Estimates for ideal, clean interfaces

compound & theory & remark & result \\
\hline
ThRh$_{3}$(100)/KDyS$_{2}$(0001) interface & estimated r2SCAN+rVV10 & this method failed a lab check: work of separation & separation work 0.45 J/m^2 \\
V$_{2}$B$_{3}$(010)/Au(110) interface & estimated r2SCAN+rVV10 & - & separation work 3.83 J/m^2 \\
Mo(110) in contact with TaSi$_{2}$(10−11) & estimated r2SCAN+rVV10 & this method has passed no lab check, and failed one on pairs that react & ideal work of separation (W$_{sep}$) 4.29 J/m^2 \\
Pt$_{2}$Ge(11-21)/InGaSb$_{2}$(100) [zincblende (110)] interface & estimated r2SCAN+rVV10 & this method failed a lab check: work of separation & separation work 1.57 J/m^2 \\
Nb(100)/Al(111) interface & estimated r2SCAN+rVV10 & - & separation work 3.7 J/m^2 \\
HfSi$_{2}$(010)/Ti$_{3}$AlN(100) interface & estimated r2SCAN+rVV10 & - & separation work 3.52 J/m^2 \\
La(111) in contact with CaWO$_{4}$(112) & estimated r2SCAN+rVV10 & this method failed a lab check: a work of adhesion's change between two substrates & ideal work of separation (W$_{sep}$) 1.18 J/m^2 \\
CuAl(10-1)/Ni(111) interface & estimated r2SCAN+rVV10 & - & separation work 3.68 J/m^2 \\